Machine-learning estimates, not calculations

According to surrogate HSE06, Be on the Zn site next to Na replacing a Zn atom in InGaZnO4 (P2/m) (an ordered alloy) has an energy lowering upon pairing, Be_Zn(+1) + Na_Zn(0) → Be_Zn–Na_Zn(+1) of 0.59 eV.
According to ML-estimated HSE06, an extra C atom between lattice sites directly beside Zr occupying one Al site in wurtzite AlN (remark: shallow levels aren't counted) has a E(+3/+2) − E_VBM of 0.88 eV.
According to ML-HSE06, a complex of silicon on the gallium site and a Fe_i interstitial in α-GaN has a binding energy (positive if they attract) (Si_Ga(+1) + Fe_i(+1) → Si_Ga–Fe_i(+2)) of -0.5 eV.
At the ML-estimated HSE06 level, one F atom in an interstitial position immediately neighbouring Hf substituting for Ga in beta-Ga2O3 (C2/m) shows an energy released by the reaction Hf_Ga(+1) + F_i(0) → Hf_Ga–F_i(+1) of 0.42 eV.
At the ML-estimated HSE06 level, Sn substituting for Si and the Be-on-Si substitution side by side in beta-Si3N4 (P63/m) shows a complex binding energy with E_F at the conduction band's bottom of -1.39 eV.
At the surrogate HSE06 level, Si substituting for Ti beside Ga at a Ti site in rutile TiO2 shows a neutral binding energy of 0.25 eV.
According to ML-estimated HSE06, Ca on Zr's site next to In on Zr's site in monoclinic ZrO2 (P21/c) has a binding energy for E_F pinned at the conduction band's bottom of -0.27 eV.
According to surrogate HSE06, Na on La's site next to interstitial Fe in hexagonal La2O3 (P-3m1) has a binding energy of the pair in charge state +2 of 2 eV.
At the ML-HSE06 level, K substituting for Ti next to Li substituting for Sr in tetragonal SrTiO3 (remark: shallow levels aren't counted) shows a (0/-2) level measured from the valence band maximum of 1.02 eV.
According to ML-HSE06, one Be atom in an interstitial position in the first coordination shell of the Y_Hf substitutional defect in HfO2 (Pca21) (remark: shallow levels aren't counted) has a -1/-3 level, VBM-referenced of 5.58 eV.
According to estimated HSE06, a nearest-neighbor pair of a Zr_Al substitution and a Be_Al substitution in alpha-Al2O3 has a fixed-charge binding energy (q = +1) of 0.39 eV.
At the estimated HSE06 level, a complex of Ge replacing a Sn atom and an extra, interstitial H atom in litharge-type SnO shows a defect-pair binding energy for Ge_Sn(0) + H_i(+1) → Ge_Sn–H_i(+1) of 0.2 eV.